Output of a DFT surrogate for materials that may not exist (not simulated directly):

ML-r2SCAN predicts that In1 Mg3 [No. 221] has a bulk resistivity at room temperature of 6 μΩ·cm.
ML-r2SCAN+U gives Mg2OsSO6 [P21/c] a rigidity modulus of 82 GPa.
ML-r2SCAN+rVV10 gives Au1 I3 K1 [No. 14] a conduction-band effective mass of 0.4 m0.
ML-r2SCAN+rVV10 predicts that R-3m Sb2Te3(0001) on F-43m ZnS(100) (remark: this method failed a lab check) has an ideal work of separation (W_sep) of 0.3 J/m2.
an ML model of a learned potential predicts that non-crystalline As0.26Sb0.07Se0.15S0.52 has a mass density of 3.4 g cm⁻³.
ML-r2SCAN+rVV10 predicts that MAX-phase Ti2AlN(0001) on tetragonal NbP(001) (remark: this method failed a lab check) has an ideal work of separation (W_sep) of 5.0 J/m2.
ML-r2SCAN predicts that Na4 Pd2 Rb2 S6 Sn1 [No. 9] (remark: without LO-TO splitting) has a top zone-centre optical mode of 359 cm^-1.
ML-HSE06 gives C10H10TlO8Se2 [C2/c] a predicted band gap of 3.0 eV.
ML-r2SCAN+rVV10 with HSE06 band edges predicts that Pm-3m Cu3Au(111) on P63/mmc InGaO3(10-10) (remark: this method failed a lab check) has a Φ_Bn of 0.6 eV.
ML-r2SCAN gives Ti5Sn3 on InAs(001) an interfacial energy γ of -0.1 J/m2.
ML-r2SCAN with HSE06 band edges gives TaNi2Ga/Si(100), with interfacial Ga (remark: this method failed a lab check) a Φ_Bn of 0.5 eV.
ML-r2SCAN+rVV10 with HSE06 band edges gives cubic VH2(110) deposited on orthorhombic LiC(112), coincidence cell 4 (remark: this method failed a lab check) a Φ_Bn of 0.9 eV.